Surrogate-model predictions

Compound & Theory & Remark & Work of separation [J/m2] \\
\hline
P4/nmm PaAs2(001) on Pm-3m VIr3(110) & estimated r²SCAN+rVV10 & - & 3.55 \\
Zr(0001)/PtCoO2(01−12) stack & estimated r²SCAN+rVV10 & this method has passed no lab check, and failed one on pairs that react & 4.43 \\
hexagonal Co(0001) on top of tetragonal Sn(110) & estimated r²SCAN+rVV10 & - & 2.43 \\
Pm-3n Mo3Ga(110) on Pnma Sr3GeO(100) & estimated r²SCAN+rVV10 & this method failed a lab check: work of separation & 2.28 \\
cubic Cu(100) on top of orthorhombic BaAg2(011) & estimated r²SCAN+rVV10 & - & 1.88 \\
Fm-3m Ni(100) on C2/m Ni3Sn4(100) & estimated r²SCAN+rVV10 & - & 3.44 \\
hexagonal Hf(0001) on top of cubic PdGa(110) & estimated r²SCAN+rVV10 & - & 3.6 \\
InSe(0001) (P-6m2) on top of tetragonal CaGeN2(100) & estimated r²SCAN+rVV10 & - & 0.5 \\
RuAl(110) on AlPO4(10−12) (berlinite structure) & estimated r²SCAN+rVV10 & this method failed a lab check: a work of adhesion's change between two substrates & 0.92 \\
orthorhombic Sr3SiO(100) on top of monoclinic TiS3(001) & estimated r²SCAN+rVV10 & - & 1.37 \\
Immm Nb3B4(001) on Pm-3m SrZrO3(110) & estimated r²SCAN+rVV10 & this method failed a lab check: work of separation & 2.37 \\
rhombohedral MnTiO3(01-12) on top of tetragonal MgGeP2(100) & estimated r²SCAN+rVV10 & - & 1.03 \\
Pmmn Cu3Sn(100) on P21/c MoO2(100) & estimated r²SCAN+rVV10 & - & 1.47 \\
Fd-3m LiGa(100) on P42/mnm IrO2(110) & estimated r²SCAN+rVV10 & - & 3.24 \\
orthorhombic LaAsTe(101) on top of monoclinic NdSe2(100) & estimated r²SCAN+rVV10 & - & 0.63 \\
Fm-3m Au(110) on P-6m2 InSe(0001) & estimated r²SCAN+rVV10 & this method failed a lab check: work of separation & 0.64 \\